Estimates for ideal, clean interfaces

1. cubic NaBr(100)/cubic PbTe(100): surrogate r2SCAN+rVV10 work of interfacial separation 0.2 J m⁻²
2. I4/mcm CoSn2(110) on I4/mmm K2HgO2(001): surrogate r2SCAN+rVV10 (remark: this method failed a lab check: work of separation) work of interfacial separation 0.3 J m⁻²
3. cubic Na$_{2}$Se(110)/cubic MgTe$_{2}$(110): surrogate r2SCAN+rVV10 work of interfacial separation 0.9 J m⁻²
4. Fm-3m K2Se(110) on P213 FeSi(110): surrogate r2SCAN+rVV10 work of interfacial separation 0.9 J m⁻²
5. Pt(001) on top of corundum-type In$_{2}$O$_{3}$(01−12): surrogate r2SCAN+rVV10 (remark: this method failed a lab check: a work of adhesion's change between two substrates) work of separation (WoS) 2.2 J m⁻²
6. Ta(110) on Mo2B(101) (CuAl2 structure): surrogate r2SCAN+rVV10 (remark: this method has passed no lab check, and failed one on pairs that react) work of separation (WoS) 5.3 J m⁻²
7. Tl(0001) on MgTiO3(0001) (ilmenite structure): surrogate r2SCAN+rVV10 (remark: this method failed a lab check: a work of adhesion's change between two substrates) work of separation (WoS) 0.7 J m⁻²
8. cubic Cr$_{3}$Si(100)/hexagonal Zn(0001): surrogate r2SCAN+rVV10 work of interfacial separation 2.9 J m⁻²
9. cubic Cu(110)/cubic ScNiBi(110): surrogate r2SCAN+rVV10 (remark: this method failed a lab check: work of separation) work of interfacial separation 2.5 J m⁻²
10. tetragonal Hf$_{3}$Si$_{2}$(100)/cubic Pt(111): surrogate r2SCAN+rVV10 work of interfacial separation 5.6 J m⁻²
11. Pm-3m ScAl3(110) on P63/mmc Hf(10-11): surrogate r2SCAN+rVV10 work of interfacial separation 3.4 J m⁻²
12. I4/mmm ZrAl3(001) on Cmcm Hf3AlN(001): surrogate r2SCAN+rVV10 work of interfacial separation 3.1 J m⁻²
13. P63mc MgTe(11-20) on Pnma MoO3(100): surrogate r2SCAN+rVV10 work of interfacial separation 0.6 J m⁻²
14. Os(0001) on TiSi2(111) (C54 structure): surrogate r2SCAN+rVV10 (remark: this method has passed no lab check, and failed one on pairs that react) work of separation (WoS) 4.1 J m⁻²
15. Immm LiC(101) on Fm-3m RbBr(100): surrogate r2SCAN+rVV10 work of interfacial separation 0.3 J m⁻²
16. cubic Pd(111)/cubic Rb$_{2}$PbCl$_{6}$(110): surrogate r2SCAN+rVV10 (remark: this method failed a lab check: work of separation) work of interfacial separation 1.3 J m⁻²